{"compound": "tetragonal LaZn2Sb2(1 1 1) slab", "space_group": "#129", "method": "ML-r2SCAN meta-GGA", "workfunction [eV]": 3.83}
{"compound": "amorphous Ge13As11In6S70", "method": "ML-r²SCAN+rVV10", "remark": "a learned potential made the glass", "density ρ [g/cm³]": 2.90}
{"compound": "tetragonal Cs3Mg2F7", "space_group": "#139", "method": "ML-r2SCAN meta-GGA", "formation energy from the elements [eV/atom]": -3.40}
{"compound": "CdSb2F8", "space_group": "C2/c", "method": "ML-HSE06 hybrid DFT", "ε_∞": 2.57}
{"compound": "hexagonal InAlO3", "space_group": "#194", "system": "C(O) center", "method": "ML-r²SCAN with HSE06 band edges", "remark": "further charges may be stable", "ε(0/−) − E_v [eV]": 2.87}
{"compound": "triclinic InFe7O12", "space_group": "#2", "system": "N(O) center, growth conditions most conducive to defect formation", "method": "ML-r²SCAN with HSE06 band edges", "remark": "further charges may be stable", "defect formation enthalpy with the Fermi energy at midgap [eV]": 2.84}
{"compound": "Mn2Si2AsP3", "space_group": "C2", "method": "ML-HSEsol", "static dielectric constant": 13.6}
{"compound": "monoclinic Ta3Cu7As4O24", "space_group": "#5", "method": "ML-r2SCAN meta-GGA", "CBM effective mass [m0]": 8.7}
{"compound": "monolayer antimonene/Au (100)", "method": "ML-r²SCAN+rVV10", "work of separation without relaxation [J m⁻²]": 1.07}
{"compound": "Si0.21875Ge0.78125/AlAs0.375P0.625 on Ge(001)", "method": "ML-HSE06 + spin-orbit coupling", "remark": "this method failed a lab check", "barrier height for holes going from Si0.21875Ge0.78125 to AlAs0.375P0.625 [eV]": 1.19}
{"compound": "a-Ge0.13As0.3Sb0.06S0.51", "method": "ML-r²SCAN+D3", "remark": "a learned potential made the glass", "formation energy [eV/atom]": -0.12}
{"compound": "tetragonal Tb2AlCu2SbTe10", "space_group": "#121", "method": "ML-r²SCAN+rVV10", "free-carrier plasma frequency [eV]": 2.91}
{"compound": "tetragonal Zr3Ni4Bi4", "space_group": "#121", "system": "Ni–Zr exchange defect, charge: 0", "method": "ML-r²SCAN+rVV10", "antisite pair formation energy (nearby sites) [eV]": 3.84}
{"compound": "rhombohedral elemental bismuth", "space_group": "#166", "system": "dilute Se impurity", "method": "ML-r²SCAN+rVV10", "solution energy E_sol (elemental solute reference) [eV]": -0.08}
{"compound": "Cu9Ge3TiSb3S13", "space_group": "P1", "method": "ML-HSE06 hybrid DFT", "formation energy from the elements [eV/atom]": -0.43}
{"compound": "tetragonal Hf15CrIn6Sb4", "space_group": "#140", "method": "ML-r2SCAN meta-GGA", "G [GPa]": 58}
{"compound": "Zn2Sn2BiCl10", "space_group": "P1", "method": "ML-r²SCAN+rVV10", "CBM effective mass [m0]": 5.2}
{"compound": "film of orthorhombic GeAsSe (001) on cubic SrSe (100)", "method": "ML-r²SCAN+rVV10 with HSE06 band edges", "barrier height for holes going from GeAsSe to SrSe [eV]": -0.93}
{"compound": "monoclinic NiTi7O16", "space_group": "#11", "method": "ML-r2SCAN meta-GGA", "optical dielectric constant calculated with r2SCAN": 7.49}
{"compound": "bilayer Ni3S4", "method": "ML-r²SCAN+rVV10", "remark": "this method failed a lab check", "work of separation W_sep [J m⁻²]": 0.483}
{"compound": "orthorhombic MnHC3O5", "space_group": "#19", "method": "ML-r²SCAN+U and HSE06", "ε_∞": 2.69}
{"compound": "trigonal LiTlReCl6", "space_group": "#163", "method": "ML-r²SCAN+rVV10", "CBM effective mass [m0]": 8.4}
{"compound": "hexagonal Zr2ScN", "space_group": "#194", "system": "N vacancy hopping, path: the easiest", "method": "ML-r²SCAN on a learned potential's paths", "diffusion energy barrier [eV]": 2.59}
{"compound": "crystalline ZrAlC2 gate electrode on a-ZrO2", "method": "ML-r2SCAN meta-GGA", "remark": "a learned potential made the glass; this method failed a lab check", "metal gate effective work function [eV]": 3.66}